Calculated results with some random noise added

Sc2O3 [Ia-3], Pt migration by the interstitial mechanism, bixbyite, charge 0 / approximate DFT-r2SCAN / energy barrier for three-dimensional migration: 1.18 eV